Estimates, from a fitted model

For each compound: ML-estimated electron effective mass [m₀]; ML-estimated enthalpy of formation [eV/atom]; ML-estimated average volume per atom [Å^3]; ML-estimated band gap E_g [electron volts]; ML-estimated Debye temperature [K]
NaGaSe2: 0.320 -1.02 24.2 2.93 207
TmRb0.92K0.08S2: 0.56 -2.13 26.5 3.95 268
Ba0.66Ge0.34Se: 0.73 -1.62 31.4 2.08 198
MgZn3Te3Se: 0.154 -0.78 27.6 2.41 226
Cd1.45In0.77Fe0.33Sn0.45O4: 0.254 -1.66 12.68 2.46 382
Mg0.1725Cd0.9775In1.7Sn0.15O4 (space group Fd-3m): 0.228 -1.82 13.38 3.10 366
NaHoZnSb2: 0.292 -0.68 26.9 0.36 206
Tl3PS3: 0.441 -0.39 26.1 2.02 121
Zn0.9Cd0.1Se: 0.139 -0.85 23.3 2.52 262
Sr0.94Ca0.06MoO3: 1.35 -2.56 12.65 0.79 509
BeSnAs2 (space group I-42d, #122): 0.287 -0.19 21.8 1.20 347
CuWSe3: 1.66 -0.41 21.3 0.88 201
Ge3P2: 0.315 -0.10 20.0 0.94 344
ZrAg6Te5: 0.50 -0.35 25.8 0.74 154
Cs3Mg2NbO6: 1.54 -2.59 18.39 4.57 290
Hg2Cr2S0.06Se4.94: 0.345 -0.49 22.6 0.62 180
CsCrBr6: 3.29 -1.09 33.0 1.21 115
Y2HfTe5: 0.419 -1.36 29.1 0.32 208
Zn0.69Cd0.31S: 0.211 -0.95 21.3 3.11 293
InGaBa3O6: 0.419 -2.60 16.61 3.27 315
SrZn3GeAs4: 0.276 -0.47 22.2 0.89 281
Zn0.98Cd0.02Se: 0.142 -0.85 22.8 2.63 274
AgCrTe2: 0.71 -0.32 25.0 0.04 143
ZnSb2Se4 (space group I-4): 0.449 -0.41 26.5 1.16 175
CsYS2 (space group R-3m, #166): 0.53 -2.17 28.7 3.89 267
Sr2SnCO6: 0.58 -2.57 12.82 4.73 442
Pb0.52Sn0.48Se: 0.073 -0.46 27.8 0.19 184
Zn0.86Hg0.14Se: 0.116 -0.76 23.4 1.75 242
TbTeBr: 0.78 -1.82 33.8 1.97 161
Mo0.56W0.44S2: 0.68 -0.95 17.76 2.00 285